Properties predicted by machine learning (not calculations):

[ML-r2SCAN with HSE06 band edges] AlCo3Zn2S8 [P-43m, no. 215], Co antisite on the Zn site (Co_Zn) (remark: further charges may be stable): (+/0) thermodynamic transition level above the valence band edge = 0.5 eV
[ML-DFT (r2SCAN)] Na2Mn30FeO35 [C2/c], neutral Mn vacancy, Mn-rich: energy of formation = 0.8 eV
[ML-DFT (r2SCAN)] PdSi on GaN(000-1): interface energy E_int = 1.2 J/m²
[ML-r2SCAN+rVV10] Ta2Sb3Te6Mo25Se4 [I4/mmm, no. 139]: bulk elastic modulus = 88 GPa
[ML-DFT (r2SCAN)] Sc4PtIn12 [Im-3m]: ΔH_f = -0.4 eV/atom
[ML-r2SCAN+D4] Cs2Sb3AsCl14 [Pnma, no. 62]: shear elastic modulus = 6 GPa
[ML-r2SCAN+U] Mn2SrF6 [Pnma, no. 62], evaluated at temperature T = 300 K: lattice thermal conductivity without isotope scattering = 2.2 W/m-K
[an ML model of a dielectric-dependent hybrid + spin-orbit coupling] Ca0.5Pb0.5Zr0.75Hf0.25O3/LaAlO3 interface, (001) orientation, at the in-plane lattice constant of NaTa0.25Nb0.75O3 (remark: this method failed a lab check): valence band offset E_v(Ca0.5Pb0.5Zr0.75Hf0.25O3) − E_v(LaAlO3) = 1.2 eV
[ML-r2SCAN+rVV10] PaScS4(02-3) surface [P-1, no. 2]: surface energy γ = 0.6 J/m²
[ML-DFT (r2SCAN)] V3O4 [P-4m2, no. 115]: predicted E_gap = 0.0 eV
[ML-hybrid DFT (HSE06)] Ge5S6(100) surface [F-43m, no. 216], from the bulk band edges: valence band maximum below the vacuum level = 5.7 eV
[ML-r2SCAN+rVV10] amorphous Si46La41Mg13 oxide (remark: a learned potential made the glass): elastic modulus (E) = 81 GPa